Machine-learning estimates for known or invented materials (not calculations):

* Pt3Mo/ZrO2 gate stack, with 7 O/nm² at the interface: ML-DFT (r2SCAN) (remark: a learned potential made the glass; this method failed a lab check) effective work function of the metal on the dielectric 5.65 eV
* Zn3Ta/HfO2 gate stack: ML-DFT (r2SCAN) (remark: a learned potential made the glass; this method failed a lab check) effective work function of the metal on the dielectric 3.79 eV
* largely disordered NiZr/Al2O3 gate stack: ML-DFT (r2SCAN) (remark: a learned potential made the glass; this method failed a lab check) effective work function of the metal on the dielectric 3.61 eV
* crystalline Pb3Be/HfO2 gate stack: ML-DFT (r2SCAN) (remark: a learned potential made the glass; this method failed a lab check) effective work function of the metal on the dielectric 3.88 eV
* Zn3Lu/ZrO2 gate stack, with 2 O/nm² at the interface: ML-DFT (r2SCAN) (remark: a learned potential made the glass; this method failed a lab check) effective work function of the metal on the dielectric 3.67 eV
* PtRh on amorphous HfO2: ML-DFT (r2SCAN) (remark: a learned potential made the glass; this method failed a lab check) effective work function of the metal on the dielectric 4.94 eV
* crystalline ScTaC2/Al2O3 gate stack, with 7 O/nm² at the interface: ML-DFT (r2SCAN) (remark: a learned potential made the glass; this method failed a lab check) effective work function of the metal on the dielectric 4.17 eV
* crystalline TiNbC2/HfO2 gate stack, with 4.5 O/nm² at the interface: ML-DFT (r2SCAN) (remark: a learned potential made the glass; this method failed a lab check) effective work function of the metal on the dielectric 3.74 eV
* Bi3Y/ZrO2 gate stack: ML-DFT (r2SCAN) (remark: a learned potential made the glass; this method failed a lab check) effective work function of the metal on the dielectric 3.78 eV
* HfSc/ZrO2 gate stack, with 7 O/nm² at the interface: ML-DFT (r2SCAN) (remark: a learned potential made the glass; this method failed a lab check) effective work function of the metal on the dielectric 3.51 eV
* crystalline Hf3TaC4/ZrO2 gate stack: ML-DFT (r2SCAN) (remark: a learned potential made the glass; this method failed a lab check) effective work function of the metal on the dielectric 4.00 eV
* crystalline AlWC2/Al2O3 gate stack, with 2 O/nm² at the interface: ML-DFT (r2SCAN) (remark: a learned potential made the glass; this method failed a lab check) effective work function of the metal on the dielectric 3.87 eV
* SbW on amorphous SiO2: ML-DFT (r2SCAN) (remark: a learned potential made the glass; this method failed a lab check) effective work function of the metal on the dielectric 4.40 eV
* AgAl/HfO2 gate stack, with 4.5 O/nm² at the interface: ML-DFT (r2SCAN) (remark: a learned potential made the glass; this method failed a lab check) effective work function of the metal on the dielectric 3.77 eV
* crystalline MoTa/HfSiO4 gate stack: ML-DFT (r2SCAN) (remark: a learned potential made the glass; this method failed a lab check) effective work function of the metal on the dielectric 4.23 eV
* CaCu on amorphous SiO2: ML-DFT (r2SCAN) (remark: a learned potential made the glass; this method failed a lab check) effective work function of the metal on the dielectric 3.03 eV